Calculated results with some random noise added

approximate HSE06 gives a complex of a tin-on-hafnium substitution and a lanthanum-on-hafnium substitution (Sn_Hf–La_Hf) in monoclinic HfO₂ (remark: the host may rearrange around La_Hf–Sn_Hf(+1)) a (2+/+) charge transition level above the VBM of 0.2 eV. approximate HSE06 predicts that a complex of the carbon self-interstitial and a titanium-on-silicon substitution (Cᵢ–Ti_Si) in 4H-SiC has a (−/2−) charge transition level above the VBM of 2.71 eV. approximate HSE06 gives a complex of an interstitial fluorine atom and a cadmium-on-gallium substitution (Fᵢ–Cd_Ga) in GaN (remark: Cd_Ga–F_i(+1) can rearrange into a lower defect; Cd_Ga–F_i can rearrange into a lower defect) a (+/0) charge transition level above the VBM of -0.09 eV.